Estimates, from a fitted model

The ML-estimated thermal conductivity exhibited by Rb3Bi2I6Cl3 is 0.31 W/(m K).